Values estimated by a neural network for materials that may not exist (not calculations)

Compound; Symmetry; Method; Predicted band-gap energy [eV]
MnCuTe; F-43m; ML-HSE06; 0.71
Ra₃In₂WO₉; P-3m1; ML-HSE06; 3.95
C₂₉H₃₅NO₆; P1; ML-GW (G0W0@r²SCAN); 5.95
Sn₂MnBr₆; P-31m; ML-HSE06; 3.07
NaNbFe₂O₂F₁₀; P2₁2₁2₁; ML-HSE06; 2.81
BaGeMoO6; Cc; ML-G0W0 with spin-orbit coupling; 4.34
Cs₃In₂P₃; P2₁/m; ML-HSE06; 1.86
K2RbAsF6; C2/m; ML-HSE06; 5.80
Sr₁₁CaSi₄Se₁₀; P2₁/m; ML-HSE06; 1.58
MoSnH2Cl8; C2/m; ML-HSE06; 1.88
BaIn₂P₂; R-3m; ML-HSE06; 0.72
C₂H₈N₂O₃; Pna2₁; ML-HSE06; 5.99
Mg₂BeTi₂O₇; P-42₁m; ML-HSE06; 4.94
Tl10Pb5S8O12; Pm-3m; ML-HSE06; 0.98
MgZn₄InAlO₈; P1; ML-HSE06; 3.24
ordered MgTe₀.₅S₀.₅; P3m1; ML-HSE06; 2.42